Approximate values from a learned model for known or invented materials (not calculations)

[ML-r2SCAN] CuGe6Pt8Pb2Au5 [P-4m2]: heat of formation = -0.3 eV atom⁻¹
[an ML model of the study of adsorption in HSE06+D4 (starting from r2SCAN's structures)] CaPd7As2(001) [I4/mmm]: HSE06-D4 adsorption energy of NH3 = -0.9 eV
[an ML model of the study of a defect (r2SCAN, against HSE06's band edges)] La2NHCl2 [Ibam], N vacancy defect (Vac_N) (remark: further charges may be stable): E_f(defect) at E_F = (E_V + E_C)/2 for the most favorable chemical potentials = -1.1 eV
[ML-r2SCAN] CaMgRh2 [P4/mmm]: electron-phonon resistivity at 300 K = 7 μΩ cm